PbZrxSn1−xO3 (x = 0.75)/BiLuO3 heterostructure, (001) orientation, at the in-plane lattice constant of PbZr0.75Sn0.25O3 by an ML model of a dielectric-dependent hybrid with spin–orbit coupling (remark: this method failed a lab check) => hole barrier from the first layer into the second -0.32 eV
AgTaxNb1−xO3 (x = 0.5)/SrSnO3 heterostructure, (001) orientation, at the in-plane lattice constant of LSAT by an ML model of a dielectric-dependent hybrid with spin–orbit coupling (remark: this method failed a lab check) => hole barrier from the first layer into the second 1.59 eV
AgNbO3/Y0.5Bi0.5Al0.25Lu0.75O3 heterostructure, (001) orientation, at the in-plane lattice constant of BaHf0.75Ti0.25O3 by an ML model of a dielectric-dependent hybrid with spin–orbit coupling (remark: this method failed a lab check) => hole barrier from the first layer into the second -0.19 eV
PbZrO3/Ba0.5Pb0.5SnO3 on PbHf0.75Sn0.25O3(001) by an ML model of a dielectric-dependent hybrid with spin–orbit coupling (remark: this method failed a lab check) => hole barrier from the first layer into the second 0.91 eV
SrZrxHf1−xO3 (x = 0.5)/SrZrxSn1−xO3 (x = 0.5) heterostructure, (001) orientation, at the in-plane lattice constant of Ba0.5Pb0.5TiO3 by an ML model of a dielectric-dependent hybrid with spin–orbit coupling (remark: this method failed a lab check) => hole barrier from the first layer into the second 0.24 eV
YInO3/BaSnxTi1−xO3 (x = 0.5) heterostructure, (001) orientation, at the in-plane lattice constant of GdScO3 by an ML model of a dielectric-dependent hybrid with spin–orbit coupling (remark: this method failed a lab check) => hole barrier from the first layer into the second 0.46 eV
SrSnO3/LaAlxSc1−xO3 (x = 0.5) heterostructure, (001) orientation, at the in-plane lattice constant of GdScO3 by an ML model of a dielectric-dependent hybrid with spin–orbit coupling (remark: this method failed a lab check) => hole barrier from the first layer into the second -0.69 eV
CaTiO3/CaZrxTi1−xO3 (x = 0.5) heterostructure, (001) orientation, at the in-plane lattice constant of Ba0.5Ca0.5Sn0.75Ti0.25O3 by an ML model of a dielectric-dependent hybrid with spin–orbit coupling (remark: this method failed a lab check) => hole barrier from the first layer into the second 0.41 eV
SrxCa1−xTiO3 (x = 0.5)/LaxBi1−xLuO3 (x = 0.5) heterostructure, (001) orientation, at the in-plane lattice constant of PbHf0.5Ti0.5O3 by an ML model of a dielectric-dependent hybrid with spin–orbit coupling (remark: this method failed a lab check) => hole barrier from the first layer into the second -0.76 eV
SrZr0.5Ti0.5O3/SrZr0.5Hf0.5O3 on La0.5Y0.5LuO3(001) by an ML model of a dielectric-dependent hybrid with spin–orbit coupling (remark: this method failed a lab check) => hole barrier from the first layer into the second 0.40 eV
LaxY1−xScO3 (x = 0.5)/BaxCa1−xZrO3 (x = 0.5) heterostructure, (001) orientation, at the in-plane lattice constant of SrTiO3 by an ML model of a dielectric-dependent hybrid with spin–orbit coupling (remark: this method failed a lab check) => hole barrier from the first layer into the second 0.53 eV
La0.5Bi0.5ScO3/La0.5Y0.5ScO3 on K0.5Na0.5NbO3(001) by an ML model of a dielectric-dependent hybrid with spin–orbit coupling (remark: this method failed a lab check) => hole barrier from the first layer into the second 0.87 eV
AgTaO3/KTaO3 heterostructure, (001) orientation, at the in-plane lattice constant of PbSn0.5Ti0.5O3 by an ML model of a dielectric-dependent hybrid with spin–orbit coupling (remark: this method failed a lab check) => hole barrier from the first layer into the second 0.59 eV
Y0.5Bi0.5Al0.25In0.75O3/K0.5Na0.5NbO3 on NdScO3(001) by an ML model of a dielectric-dependent hybrid with spin–orbit coupling (remark: this method failed a lab check) => hole barrier from the first layer into the second 0.65 eV
β-Al0.5In0.25Ga1.25O3/β-(AlxGa1−x)2O3 (x = 0.75) heterostructure, (001) orientation, at the in-plane lattice constant of β-Al1.5In0.25Ga0.25O3 by an ML model of a dielectric-dependent hybrid with spin–orbit coupling (remark: this method failed a lab check) => hole barrier from the first layer into the second 0.40 eV
SrSnO3/K0.5Ag0.5Ta0.75Sb0.25O3 heterostructure, (001) orientation, at the in-plane lattice constant of SrTiO3 by an ML model of a dielectric-dependent hybrid with spin–orbit coupling (remark: this method failed a lab check) => hole barrier from the first layer into the second -0.67 eV